Estimates for ideal, clean interfaces

ML-predicted r2SCAN+rVV10 run on PdAs2 (100)/YRh2 (100) finished: work of separation = 2.7 J/m²
ML-predicted r2SCAN+rVV10 run on Mo2N (101) (anti-anatase type) with a Be (0001) overlayer (remark: this method has passed no lab check, and failed one on pairs that react) finished: work of separation = 3.44 J/m²
ML-predicted r2SCAN+rVV10 run on Cu15Si4 (110)/RhSi (110) finished: work of separation = 2.94 J/m²
ML-predicted r2SCAN+rVV10 run on P63/mmc Os(10-10) on P-3m1 SrMg2As2(10-11) (remark: this method failed a lab check: work of separation) finished: work of separation = 1.98 J/m²
ML-predicted r2SCAN+rVV10 run on CoB (110)/LaRhO3 (001) (remark: this method failed a lab check: work of separation) finished: work of separation = 3.27 J/m²
ML-predicted r2SCAN+rVV10 run on ZrSe2 (0001)/cubic ZnS (111)B finished: work of separation = 0.35 J/m²
ML-predicted r2SCAN+rVV10 run on YGe3 (010)/monoclinic HfZrO4 (001) [ferroelectric hafnia (100)] (remark: this method failed a lab check: work of separation) finished: work of separation = 1.61 J/m²
ML-predicted r2SCAN+rVV10 run on ZrH2 (101)/WB (112) finished: work of separation = 2.86 J/m²
ML-predicted r2SCAN+rVV10 run on Mo-terminated Mo3Si (110) (A15 type) with a Ca (111) overlayer (remark: this method has passed no lab check, and failed one on pairs that react) finished: work of separation = 2.34 J/m²
ML-predicted r2SCAN+rVV10 run on Cmcm SrSn(010) on P6/mmm NbAu2(11-20) finished: work of separation = 1.78 J/m²
ML-predicted r2SCAN+rVV10 run on YPt3 (100)/BaSnO3 (110) (remark: this method failed a lab check: work of separation) finished: work of separation = 1.99 J/m²
ML-predicted r2SCAN+rVV10 run on ScRh3 (100)/Pd (110) finished: work of separation = 4.08 J/m²
ML-predicted r2SCAN+rVV10 run on P-3m1 MgBe2N2(10-11) on I41/a CaWO4(001) finished: work of separation = 0.62 J/m²
ML-predicted r2SCAN+rVV10 run on Ta-terminated Ta2N (0001) (ε-Fe2N type) with a Li (110) overlayer (remark: this method has passed no lab check, and failed one on pairs that react) finished: work of separation = 2.26 J/m²
ML-predicted r2SCAN+rVV10 run on HoTl (110)/Pd7Se2 (10-1) finished: work of separation = 3.13 J/m²
ML-predicted r2SCAN+rVV10 run on MoSi2 (001)/LaNi2 (111) finished: work of separation = 2.96 J/m²